Estimates for ideal, clean interfaces

[estimated r²SCAN+rVV10] P-43m Cu3NbS4(110) on F-43m TmNiSb(110): work of separation W_sep = 1.43 J m⁻²